{"formula": "PdNb2O6", "sg": "Cmmm", "xc": "ML-r2SCAN+U", "remark": "without LO-TO splitting", "highest optical phonon frequency at Γ [1/cm]": 840}
{"formula": "tantalum silicon yttrium oxide glass (Si/(Ta+Si+Y) = 0.24, Y/(Ta+Si+Y) = 0.09)", "xc": "ML-r2SCAN+rVV10", "remark": "a learned potential made the glass", "gravimetric density [g/cm3]": 6.17}
{"formula": "Nb2CuP", "sg": "P21/m", "xc": "ML-r2SCAN", "formation enthalpy [eV per atom]": -0.65}
{"formula": "film of PdGe on diamond(001)", "xc": "ML-r2SCAN", "interfacial energy σ [J/m²]": 4.37}
{"formula": "ScGaO3", "sg": "P-3m1", "xc": "ML-r2SCAN", "remark": "without LO-TO splitting", "highest optical phonon frequency at Γ [1/cm]": 698}
{"formula": "(210)-oriented tetragonal CrZrNbO₆ surface", "sg": "P4₂nm, tetragonal", "xc": "an ML model of the study of adsorption in HSE06 (starting from r2SCAN's structures)", "E_ads of NH₃ (HSE06) [eV]": -1.56}
{"formula": "C2/c Cu6Sn5(110) on Cmc21 Zn2PN3(100)", "xc": "ML-r2SCAN+rVV10 with HSE06 band edges", "remark": "this method failed a lab check", "n-type Schottky barrier [eV]": 2.21}
{"formula": "rhombohedral HgCd₂O₃", "sg": "R-3m, rhombohedral", "case": "nitrogen substituting for oxygen", "xc": "ML-r2SCAN with HSE06 band edges", "remark": "further charges may be stable", "(0/+1) charge transition level above the VBM [eV]": 0.71}